# Machine-learning estimates for possibly hypothetical materials (not calculations)

With ML-DFT-r2SCAN, we obtain for the (001) surface of Ta3Mo13 (Amm2) a surface energy of 3.11 J m-2. Calculations on Ba5NbSb5 (Cm) with ML-DFT-r2SCAN yield a formation energy of -1.05 eV atom⁻¹. With ML-r²SCAN with HSE06 band edges, we obtain for Sc(Mg) in Mg2Ge3O8 (No. 12) (in the growth that favours it most) (remark: further charges may be stable) a defect formation energy at mid-gap of -0.25 eV. With ML-DFT-r2SCAN, we obtain for Si15As26Se59 glass (at.%) (remark: a learned potential made the glass) a ΔE_form of -0.18 eV atom⁻¹. Calculations on the c-BN(110)–PtGe interface with ML-DFT-r2SCAN yield an interface energy of 3.85 J m-2. Calculations on (Al2O3)0.448(SiO2)0.507(Y2O3)0.045 glass with ML-DFT-r2SCAN (remark: a learned potential made the glass) yield a static dielectric constant ε_0 of 7.22. Calculations on LiVSi4Ni4Te6 (No. 5) with ML-DFT-r2SCAN yield a free-carrier plasma frequency of 1.30 eV. Calculations on amorphous Ge0.6Al0.4O1.1N0.47 on monolayer MoTe2 with ML-r²SCAN with hybrid band edges (remark: a learned potential made the glass; this method failed a lab check) yield a conduction band offset E_c(insulator) − E_c(semiconductor) of 0.32 eV. Calculations on the Ga2AsP–amorphous HfxZr1−xO2 (x = 0.6) interface with ML-r²SCAN with hybrid band edges (remark: a learned potential made the glass; this method failed a lab check) yield a conduction band offset E_c(insulator) − E_c(semiconductor) of 1.41 eV. With ML-DFT-r2SCAN, we obtain for Al2InSm3O9 (No. 165) (remark: 4f levels left out) a predicted bandgap of 4.82 eV. With ML-DFT-HSE06, we obtain for La(Dy) in rhombohedral DyOF (remark: further charges may be stable; 4f levels left out) a transition level ε(0/-1) measured from the VBM of 6.12 eV. Calculations on Cd2SnSiP4 (I-4) with ML-r²SCAN, without spin-orbit coupling, over all directions yield a conduction-band effective mass of 0.158 m_0. With ML-DFT-r2SCAN, we obtain for an InMgLiTeO6(12-32) slab (No. 146) an E_vac − E_VBM of 6.46 eV. With ML-evGW0, we obtain for SiSnTe3 (No. 62) a predicted bandgap of 1.19 eV. With ML-DFT-PBEsol, we obtain for Ni4Au2Li (No. 166) a predicted bandgap of 0.00 eV. With ML-DFT-HSE06, we obtain for SrTlNi (P3m1) a predicted bandgap of 0.00 eV.